Within ML-DFT-r2SCAN, orthorhombic ordered Mg0.75Hg0.25O in Cmmm is found to have a static dielectric constant of 20.1.
Within ML-DFT-r2SCAN, trigonal Zn3AuInO5 in P3m1 is found to have a static dielectric constant of 9.8.
rhombohedral NiCr2PoO6 in R3 was studied in ML-r2SCAN+U and HSE06, where its static dielectric constant equals 16.2.
Within ML-DFT-r2SCAN, orthorhombic BaCu2HfSe4 in I222 is found to have a static dielectric constant of 12.4.
tetragonal BaAuF4 in I4/mcm was studied in ML-r2SCAN and HSE06, where its static dielectric constant equals 6.9.
Within ML-r2SCAN+U, monoclinic Rh2Nb4O15 in C2/c is found to have a static dielectric constant of 49.6.
monoclinic K3Al2As3 in P2_1/m was studied in ML-r2SCAN and r2SCAN+rVV10, where its static dielectric constant equals 11.2.
Within ML-DFT-r2SCAN, orthorhombic ScCoGeO5 in Amm2 is found to have a static dielectric constant of 12.9.
Within ML-r2SCANh, monoclinic La3Y2Rh5O15 in Cc is found to have a static dielectric constant of 19.5.
trigonal SrCa(CO3)2 in P321 was studied in ML-DFT-r2SCAN, where its static dielectric constant equals 7.6.
Within ML-r2SCANh, NaYGaSbO6 in Pc is found to have a static dielectric constant of 15.1.
cubic CdGa2O4 in Fd-3m was studied in ML-r2SCANh, where its static dielectric constant equals 10.9.
Within ML-r2SCAN+U, with HSE06's ε∞, Sc2GeO5 in P-1 is found to have a static dielectric constant of 12.4.
Within ML-r2SCANh, tetragonal Sr2(HF)2(HF2)2(PF6)F in P4_122 is found to have a static dielectric constant of 5.34.
Within ML-r2SCAN+D4, trigonal AlSiSe3 in P-31m is found to have a static dielectric constant of 10.6.
rhombohedral Mg2MnSnO6 in R3 was studied in ML-r2SCAN, with HSE06's ε∞, where its static dielectric constant equals 12.5.
Within ML-DFT-r2SCAN, LiTiPdGa in F-43m is found to have a static dielectric constant of 32.4.
Within ML-r2SCANh, orthorhombic Sr7IrSn8O24 in Imma is found to have a static dielectric constant of 16.0.
Within ML-DFT-r2SCAN, orthorhombic Na3PuO4(OH)2 in Fdd2 is found to have a static dielectric constant of 8.5.
genthelvite (Zn4Be3Si3O12S) was studied in ML-DFT-r2SCAN, where its static dielectric constant equals 6.47.
Within ML-DFT-r2SCAN, cubic RhSbSe in P2_13 is found to have a static dielectric constant of 25.4.
Within ML-r2SCAN+U, with PBEsol+U's ε∞, Ba6SrCu2O9 in R32 is found to have a static dielectric constant of 22.0.
Within ML-r2SCAN and r2SCAN+rVV10, monoclinic Mg3Ga6Se4S8 in P2/m is found to have a static dielectric constant of 9.2.
Ba2HfZrSe3S3 in P21/m was studied in ML-DFT-r2SCAN, where its static dielectric constant equals 46.4.